Within ML-DFT (r2SCAN), MnPt₅ (#65) is found to have a ρ0 × λ of 9.2 ×10⁻¹⁶ Ω m².

RhPt9Zn2 (P4/mmm) was studied in ML-DFT (r2SCAN), where its 450 nm reflectance equals 66.0 %.

Within ML-DFT (r2SCAN), BaCuDySeS₂ (#63) is found to have a hole-polaron binding energy Eb of 53 meV.

Within ML-DFT (r2SCAN), SrPd2Zn4 (P42/mnm) is found to have a density ρ of 7.61 g/cm³.

Within ML-r²SCAN + SOC, C₁₆H₁₄N₄TeS (#2) is found to have a spin splitting of the conduction band of 0.0 meV.

Within ML-DFT (r2SCAN), Mg3La2N4 (Pnna) is found to have an average phonon frequency of 311 cm⁻¹.

Ac4SiSe3 (Cmmm) was studied in ML-r²SCAN+rVV10, where its smallest principal plasma frequency equals 3.53 eV.

AlSnSe₃ (#4) was studied in ML-r²SCAN+rVV10, where its atomization energy per atom equals 3.73 eV per atom.